Estimates, from a fitted model

ML-estimated band gap [electron volts]:
Si4Ni14GeO24 [Pbam, no. 55]: 4.0
La5Er3ZrS14: 1.8
GdN0.98O0.02: 1.4
Sr2SmGaSe5 [Cmc21]: 2.3
Be(CN)2: 7.7
ZnCu1.8Ag0.2SnS4 [Pmn2_1, no. 31]: 1.6
europium copper platinum sulfide (EuCuPtS3): 1.0
AlSiTe3 [P-31m, no. 162]: 1.5
Pb3CIO5: 3.2
silver indium magnesium selenide (Ag7In3Mg3Se11): 1.7
CsSb1.2As0.8S4: 2.1
CrCuSn3Mo2O11: 1.3
Bi2Te2O: 0.34
Ga4HS6: 3.4
CsCo2Br5: 3.0
Sn0.9Ge0.1S2 [Pnma, no. 62]: 2.3